# Predictions of a model fitted to DFT for real and hypothetical materials

With ML-r2SCAN+U, we obtain for HfV2F8 (C2/m, no. 12) a shear modulus of 25 GPa.

With ML-r2SCAN+D3, we obtain for Sb13Ga7Si7Te73 glass (remark: a learned potential made the glass) an estimated electronic gap not counting tail states of 1.0 eV.

With ML-r2SCAN meta-GGA, we obtain for Tl3In4BiO12 (P-6) a formation energy per atom of -1.3 eV per atom.

With an ML model of the study of adsorption in HSE06+D4 (starting from r2SCAN's structures), we obtain for a (001) slab of Ir7TcB8Br (Pmmn, no. 59) a HSE06+D4 adsorption energy of sulfur of -0.2 eV.

With ML-r2SCAN with HSE06 band edges, we obtain for Si on Ta's site in Sr3Ta6Si4O26 (P-62m) (remark: further charges may be stable) a charge-state transition level (0/-) referenced to the VBM of 1.6 eV.

With ML-HSE06 hybrid DFT, we obtain for MnMoF6 (R-3) an estimated band gap of 2.2 eV.

With ML-r2SCAN meta-GGA, we obtain for a (112) slab of Na3Sr3Rh6S19 (P4/nmm, no. 129) a vacuum work function of 4.7 eV.

With an ML model of a dielectric-dependent hybrid+SOC, we obtain for the bismuth scandate/Sr0.5Pb0.5SnO3 heterojunction, strained to AgNbO3 (001) (remark: this method failed a lab check) a ΔEv (first layer relative to the second layer) of 0.3 eV.

Calculations on Sr4Cd2Cu6Te9 (Cc, no. 9) with ML-r2SCAN meta-GGA yield a formation energy per atom of -0.8 eV per atom.

Calculations on VAu2 deposited on cadmium selenide (0001) with ML-r2SCAN with HSE06 band edges (remark: this method failed a lab check) yield a φBn of -0.1 eV.

Calculations on largely disordered Cd3Al in contact with a-HfO2 with ML-r2SCAN meta-GGA (remark: a learned potential made the glass) yield a work of separation W_sep without relaxation of 1.3 J m-2.

Calculations on the point defect In_Cd in Cd3Te2Se (Cc, no. 9) with ML-r2SCAN+rVV10 with HSE06 band edges (remark: further charges may be stable) yield a charge-state transition level (+/0) referenced to the VBM of 1.5 eV.

Calculations on a (01-15) slab of GdBiS3 (R3c, no. 161) with ML-RPBE yield a RPBE adsorption energy of OH of 0.2 eV.

With ML-r2SCAN+rVV10, we obtain for the Ba–Ta antisite pair in Ba2Ca4Ta3As9 (P6mm, no. 183) (charge: 0) a total energy change on exchanging the positions of two nearby atoms of 3.7 eV.

With ML-r2SCAN with HSE06's shift, we obtain for amorphous W58In34Zn8 oxide (remark: a learned potential made the glass; this method failed a lab check) an estimated Tauc gap energy ET of 4.1 eV.

Calculations on La4GaSiN (Cmcm, no. 63) with ML-r2SCAN meta-GGA yield a shear modulus of 30 GPa.

With ML-r2SCAN+rVV10, we obtain for amorphous Hf70P23Ni7 oxide (remark: a learned potential made the glass) an E of 111 GPa.

With ML-r2SCAN meta-GGA, we obtain for a dilute Al solute in Zr (P63/mmc) a solution energy referenced to the solute's elemental chemical potential of -0.8 eV.

With ML-r2SCAN with HSE06 band edges, we obtain for WRh3 deposited on β-Ga2O3(100) (remark: this method failed a lab check) a φBn of 0.7 eV.

Calculations on Sr3GeS4 (Pmmm, no. 47) with ML-r2SCAN+rVV10 yield a bulk modulus K of 56 GPa.

With ML-r2SCAN meta-GGA, we obtain for a (105) slab of CeCo2Ge2 (I4/mmm, no. 139) a surface formation energy of 1.3 J m-2.

With ML-r2SCAN+rVV10 with HSE06 band edges, we obtain for P-3m1 CaMg2Bi2(10-11) on Pnma YScO3(001) a ΔEv (film relative to the substrate) of 3.7 eV.

With an ML model of a learned potential, we obtain for amorphous As57Mg28Y15 oxide a density of 3.9 g/cc.

With ML-HSE06 hybrid DFT, we obtain for a (101) slab of RbGaBr4 (P2_1/c, no. 14) (from the bulk band edges) an E_vac − E_VBM of 7.6 eV.

With ML-r2SCAN meta-GGA, we obtain for MgAlInP4O14 (P-1) an estimated band gap of 5.1 eV.

Calculations on Ba2Mn2BIrSe12 (P-1, no. 2) with ML-r2SCAN+U (remark: without LO-TO splitting) yield an ω_max(Γ) of 539 cm^-1.

Calculations on WTi2Se4S2 (R32, no. 155) with ML-r2SCAN+rVV10 (remark: without LO-TO splitting) yield an ω_max(Γ) of 380 cm^-1.

Calculations on the GaAsP (6.25% P)/InAlP (18.75% In) heterojunction, strained to GaAs0.9375P0.0625 (001) with ML-HSE06+SOC (remark: this method failed a lab check) yield a ΔEv (first layer relative to the second layer) of 0.9 eV.

Calculations on amorphous Si52K41Li7 oxide with ML-r2SCAN+rVV10 (remark: a learned potential made the glass) yield an E of 37 GPa.

With ML-r2SCAN meta-GGA, we obtain for Zr2Ru4Ge3Bi (Amm2, no. 38) a formation energy per atom of -0.5 eV per atom.

With ML-r2SCAN+rVV10, we obtain for ScO0.529N0.647 glass (remark: a learned potential made the glass) a density of 3.8 g/cc.

Calculations on 38.5Al2O3-32.1Y2O3-12.8Ta2O5-16.5SiO2 glass (mol%) with an ML model of a learned potential yield a density of 4.7 g/cc.